Compound, Symmetry, Theory, Result
"MoSi2(001) (I4/mmm) on YSe(100) (Fm-3m), coincidence cell 2", -, ML-r2SCAN+rVV10, minimum atom–atom distance between film and substrate 2.7 Å
BaSi2, I41/amd, ML-r²SCAN, unscreened intraband plasma energy 3.2 eV
Zn3In3Fe2Pt2W2, Pbcm, ML-r²SCAN, spin polarisation of the current 13 %
Ni6PdO8, Fm-3m, ML-r2SCAN+U+rVV10, estimated Eg^dir 2.3 eV